# Approximate values from a learned model (not first-principles results)

Task: estimate the ML-r²SCAN result for amorphous P67Hf15In13Si5 oxide (remark: a learned potential made the glass).
Answer: static dielectric constant 6.47

Task: estimate the ML-r2SCAN+U result for double perovskite Ca₂O₆OsSc (remark: without LO-TO splitting).
Answer: highest zone-center phonon frequency 786 cm⁻¹

Task: estimate the ML-r²SCAN result for a dilute Rh impurity in tin [I4₁/amd].
Answer: heat of solution from its element -0.41 eV

Q: What does ML-r2SCAN+rVV10 give for amorphous Zr₀.₈₁Hf₀.₁₉O₀.₈₃₉N₀.₇₇₄ (remark: a learned potential made the glass)?
A: The Young's modulus is 153 GPa.

Q: What does ML-r²SCAN give for the (111) surface of Ag2MgCl4 [Pbam]?
A: The ionization potential is 6.67 eV.

Q: What does ML-r²SCAN give for KHf3Te6 [P-3m1]?
A: The bulk modulus is 22.6 GPa.

Q: What does ML-r²SCAN give for a (100)-oriented Ba₂Ga₂Ge surface [C2/m]?
A: The surface energy is 0.55 J/m².

Task: estimate the ML-DD-RSH-CAM result for a niobium-for-zirconium substitution (Nb_{Zr}) in O₁₁SrZr₅ [P2₁/c] (remark: further charges may be stable).
Answer: transition level above valence band (+1/0) 4.78 eV

Task: estimate the ML-r2SCAN with HSE06 band edges result for Nb6C5 on InGaP2(001) (remark: this method failed a lab check).
Answer: electron barrier 0.67 eV

Q: What does ML-r²SCAN give for H₆Sc₂Tc [Fm-3m]?
A: The predicted band gap is 0.00 eV.

Task: estimate the ML-r²SCAN result for the YSe/diamond(001) contact.
Answer: interface energy 3.75 J/m²

Q: What does ML-r2SCAN+rVV10 with HSE06 band edges give for 1L-SnS₂/Re(10-10) (remark: this method failed a lab check)?
A: The electron barrier is 0.87 eV.

Task: estimate the ML-r²SCAN result for F₁₄InTa₆ [Pmm2].
Answer: predicted band gap 0.18 eV

Q: What does ML-r²SCAN give for N₃Ti₄Zn [Cmcm] (remark: without LO-TO splitting)?
A: The highest zone-center phonon frequency is 628 cm⁻¹.

Task: estimate the ML-r2SCAN+rVV10 with HSE06 band edges result for SrTiO₃(100) [Pm-3m] with a Co₂AlSi₂(01-11) [P-3m1] overlayer, fit 2 (remark: this method failed a lab check).
Answer: electron barrier 0.24 eV

Q: What does ML-r2SCAN with HSE06's shift give for amorphous Hf₀.₅₈La₀.₄₂O₀.₉₅₂N₀.₅₅₉ (remark: a learned potential made the glass; this method failed a lab check)?
A: The predicted Tauc gap is 3.38 eV.